# A fitted model's guesses for possibly hypothetical materials

Task: estimate the ML model of a dielectric-dependent hybrid+SOC result for the β-Ga₁.₂₅Al₀.₇₅O₃/β-Al₀.₂₅In₀.₅Ga₁.₂₅O₃ heterojunction, coherently strained to (010)-oriented β-Al₀.₇₅Ga₁.₂₅O₃ (remark: this method failed a lab check).
Answer: electron barrier from the first layer into the second -1.19 eV